At the ML-r²SCAN+rVV10 level, a film of Pb(001) on LiAlO2(100) (γ-LiAlO2 type) (remark: this method failed a lab check) shows an ideal work of separation of 0.29 J/m².
According to ML-DFT (r2SCAN), PuIr3B2 [P6/mmm, #191] has an ωp of 3.09 eV.
According to ML-r²SCAN with HSE06's shift, Ti0.38Nb0.28Ge0.26La0.08O2.1 glass (remark: a learned potential made the glass; this method failed a lab check) has a predicted Tauc gap energy ET of 4.27 eV.
According to ML-DFT (r2SCAN), Y3Co [P6_3/mmc, #194] has an ωp of 1.84 eV.
According to ML-r²SCAN with HSE06 band edges, a Cu vacancy in Nd2CuO4 (neodymium cuprate) [C2, #5] (remark: further charges may be stable; 4f levels left out) has a (+/0) defect level above the top of the valence band of 0.58 eV.
At the ML-hybrid DFT (HSE06) level, Al on Hf's site in HfS2 [P-3m1] (remark: further charges may be stable) shows a (0/-) defect level above the top of the valence band of 0.15 eV.
At the ML-r²SCAN+rVV10 level, Si0.52Zr0.34Ca0.14O1.86 glass (remark: a learned potential made the glass) shows a mass density of 3.44 g/cm³.
At the ML-DFT (r2SCAN) level, Li2EuMgSiSe5 [P6_3, #173] (at 300 K) shows a monoisotopic lattice thermal conductivity of 1.51 W/m·K.
According to ML-r²SCAN+rVV10, a two-layer TcTe3 slab (remark: this method failed a lab check) has a W_sep of 0.397 J/m².
At the ML-DFT (r2SCAN) level, TaB2 on Si(110) shows an areal energy density of the interface of 1.09 J/m².
At the ML-DFT (r2SCAN) level, LuNb3Bi2O12(010) [Pnna, #52] shows an ionization potential of 5.81 eV.
According to ML-DFT (r2SCAN), Y3Tl2Ir4PdRh4 [P4/nmm, #129] has a modulus of rigidity of 61 GPa.
According to ML-r²SCAN+rVV10, amorphous La52Al48 oxynitride with 40% N (remark: a learned potential made the glass) has a mass density of 5.13 g/cm³.
According to ML-DFT (r2SCAN), Pd2Si on GaAs(110) has an areal energy density of the interface of 1.02 J/m².
At the ML-DFT (r2SCAN) level, Sr2Mg2Cu [C2/c] shows an ωp of 3.25 eV.
According to ML-DFT (r2SCAN), an Os3Ir/amorphous ZrO2 stack (remark: a learned potential made the glass) has an unrelaxed interfacial separation energy per unit area of 2.26 J/m².